GaAg3S3 in P21/c, point defect H_i | ML-HSE06 (remark: further charges may be stable) | ε(+1/0) − Ev: 1.5 eV
Sb2Te3(0001) on a Si(100) substrate | ML-r2SCAN+rVV10 with HSE06 band edges | valence band offset ΔEv (positive if lower in Si): 0.4 eV
NbAlO4 in C2/m, point defect F_O | ML-r2SCAN with HSE06 band edges (remark: further charges may be stable) | ε(+1/0) − Ev: 4.1 eV
Bi in R-3m, dilute Mn solute | ML-r2SCAN+rVV10 | solution energy E_sol (elemental solute reference): 1.0 eV